The (131) surface plane of La3Au2Bi2 (No. 65) was studied in ML-DFT (PBEsol), where its work function equals 3.43 eV.

Within ML-DD-RSH-CAM, Nb substituting for W in yttrium oxytungstate (No. 19) (remark: further charges may be stable) is found to have a (0/-) level relative to the valence band maximum of 2.16 eV.

C substituting for As in Sr4As2Se (No. 122) was studied in ML-r²SCAN+rVV10 with HSE06 band edges (remark: further charges may be stable), where its (0/-) level relative to the valence band maximum equals 1.11 eV.

Within ML-r2SCAN meta-GGA, Be7CoNiRu7Pt16 (No. 8) is found to have a formation energy from the elements of -0.34 eV per atom.

Within ML-r2SCAN meta-GGA, Lu2Au2Pb (No. 127) is found to have a predicted VBM–CBM gap of 0.00 eV.

Mg2TeO (No. 122) was studied in ML-r²SCAN+rVV10, where its effective mass of electrons equals 0.244 m0.

The (321) surface of TlBi3 (Im-3m) was studied in ML-RPBE, where its specific surface energy equals 0.14 J m-2.

a HoMg(111) (Pm-3m) contact on LaCuO2(01-12) (R-3m) was studied in ML-r²SCAN+rVV10 with HSE06 band edges (remark: this method failed a lab check; 4f levels left out), where its Schottky barrier Φn equals 0.69 eV.